compound	space group	case	theory	E_surf [J/m^2]
(110) CoTi6N4 surface	Cmcm	-	ML-DFT-LDA	2.67
Ca2CdO3	Immm	(015) surface	ML-r2SCAN meta-GGA	0.89